Surrogate-model predictions

Cu₃Sn(100) [Pmmn]/Rh₂P(110) [Fm3̄m] interface by ML-estimated r²SCAN+rVV10 => work per unit area to separate the interface into two free surfaces 2.81 J m⁻²
NiSb(101̄0) [P6₃/mmc]/BaS(100) [Fm3̄m] interface by ML-estimated r²SCAN+rVV10 (remark: this method failed a lab check: work of separation) => work per unit area to separate the interface into two free surfaces 0.42 J m⁻²
CuZn(110)/Ti-terminated Ti₃SiC₂(0001) by ML-estimated r²SCAN+rVV10 (remark: this method has passed no lab check, and failed one on pairs that react) => reversible work per unit area to separate the interface into two free surfaces 3.87 J m⁻²
BaNbO₃(100) [Pm3̄m]/Co₂FeAl(100) [Fm3̄m] interface by ML-estimated r²SCAN+rVV10 => work per unit area to separate the interface into two free surfaces 3.98 J m⁻²
BaO₂(110) [I4/mmm]/CdSe(101̄0) [P6₃mc] interface by ML-estimated r²SCAN+rVV10 => work per unit area to separate the interface into two free surfaces 0.47 J m⁻²
Sn(110) [I4₁/amd]/PtSn(101̄0) [P6₃/mmc] interface by ML-estimated r²SCAN+rVV10 => work per unit area to separate the interface into two free surfaces 1.44 J m⁻²
Zr(0001)/RuO₂(100) by ML-estimated r²SCAN+rVV10 (remark: this method has passed no lab check, and failed one on pairs that react) => reversible work per unit area to separate the interface into two free surfaces 5.8 J m⁻²
Pb(100) [Fm3̄m]/Bi₂O₂Se(112) [I4/mmm] interface by ML-estimated r²SCAN+rVV10 (remark: this method failed a lab check: work of separation) => work per unit area to separate the interface into two free surfaces 0.6 J m⁻²